## Li5(ON2)2(N3) (space group I4/mmm), (001) surface
ML-r2SCAN meta-GGA results
E_vac − E_VBM: 4.78 eV

## BaPb2S3 (space group Immm), (001) surface
ML-r2SCAN+rVV10 results
E_vac − E_VBM: 4.51 eV

## ThCu2Ca2S5 (space group C2/m, #12), (31-1) surface plane
ML-r2SCAN meta-GGA results
E_vac − E_VBM: 4.73 eV

## CoBe4CuO6 (space group R-3m, #166), (01-15) surface plane
ML-r2SCAN+U results
E_vac − E_VBM: 5.03 eV

## ZnMgSi5O12 (space group P21, #4), (100) surface plane
ML-r2SCAN meta-GGA results
E_vac − E_VBM: 7.03 eV

## HgTbRbTe3 (space group Cmcm, #63), (010) surface plane
ML-r2SCAN+rVV10 results
remark: 4f levels left out
E_vac − E_VBM: 3.14 eV

## V6RbKO16 (space group P21/c, #14), (001) surface plane
ML-r2SCAN meta-GGA results
E_vac − E_VBM: 6.49 eV

## Fe3O7P (space group R3m, #160), (01-12) surface plane
ML-r2SCAN+U+rVV10 results
E_vac − E_VBM: 7.18 eV

## La35LuMo6O72 (space group P1), (100) surface
ML-r2SCAN meta-GGA results
E_vac − E_VBM: 4.56 eV

## Sn6Cd7K4Sb10 (space group R3m, #160), (11-20) surface plane
ML-r2SCAN meta-GGA results
E_vac − E_VBM: 3.99 eV

## keutschite (Cu2AgAsS4), (001) surface plane
ML-r2SCAN+rVV10 results
E_vac − E_VBM: 5.21 eV

## FeTaO4 (space group P2/c), (11-1) surface
ML-r2SCAN+U results
E_vac − E_VBM: 7.14 eV

## MgAg2GeS4 (space group Pmn21, #31), (010) surface plane
ML-r2SCAN+rVV10 results
E_vac − E_VBM: 5.72 eV

## Cu2Li2O3 (space group Immm, #71), (015) surface plane
ML-r2SCAN+rVV10 results
E_vac − E_VBM: 4.32 eV

## CdMgTe2 (space group R3m), (01-18) surface
ML-r2SCAN+rVV10 results
E_vac − E_VBM: 5.78 eV

## Sr4Sb2S (space group I4/mmm, #139), (001) surface plane
ML-r2SCAN+rVV10 results
E_vac − E_VBM: 3.51 eV